Estimates, from a fitted model

Columns: ML-estimated thermal conductivity [W/(m K)]; ML-estimated volume per atom [Å³]
Ca$_{4}$YbGd$_{3}$O$_{10}$ | 2.3 14.32
Ce3Ag3Te4 (I-43d) | 0.8 28.2
Ni$_{4}$Sb | 27 12.34
Rb0.8Cs0.2F | 1.0 23.5
Na2CdCl4 | 1.2 24.5
BaMnGe$_{3}$O$_{9}$ | 2.3 14.06
Zr$_{0.8}$Ti$_{0.2}$ZnSb | 13 20.0
Cs$_{7}$InTe$_{3}$P$_{2}$O$_{16}$ | 0.67 20.3
Yb$_{2}$Ho$_{2}$Sc$_{2}$Si$_{6}$O$_{21}$ | 4.2 12.32
Na$_{3}$GaSb$_{2}$ | 1.3 28.4
B$_{2}$PtO$_{5}$ | 22 9.59
Ca$_{2.9}$Si$_{3}$Al$_{2}$Fe$_{0.1}$H$_{0.28}$O$_{12}$ | 5.8 10.37
Mg2Ge0.14Si0.86 | 4.4 21.4
Zn$_{0.84}$Be$_{0.16}$Se | 4.7 21.7
Sr$_{3}$Ga$_{2}$P$_{4}$ | 2.2 25.0
KAg3S2 | 0.47 22.2
monoclinic LiInCl$_{4}$ (P2$_{1}$/c) | 1.1 24.8
CuSb$_{2}$ | 26 22.9
CsRb$_{5}$Te$_{3}$ | 0.9 49.5
Ca$_{6}$Be$_{3}$Zn$_{12}$Se$_{17}$S$_{4}$ | 1.1 22.4
Sn$_{2}$Se$_{5}$Pb | 1.0 26.6
YTlTe2 | 1.0 33.6
Sm2Hf2O7 | 2.0 13.51
NbInH$_{6}$O$_{7}$ | 1.5 9.11
CaZnGeO$_{4}$ | 2.9 13.65
iridium tetrafluoride (IrF$_{4}$) | 3.3 12.98
Ba$_{0.2}$Sr$_{0.8}$SnO$_{3}$ | 3.2 13.29
Rb2SH18O9 | 1.1 10.27
TbGaN$_{2}$ | 7.3 13.53
cubic Zn$_{0.08}$Cd$_{0.92}$Te (F$\bar{4}$3m) | 2.9 32.9
KEr(WO$_{4}$)$_{2}$ | 2.9 13.02
MnZnSeO | 3.3 17.58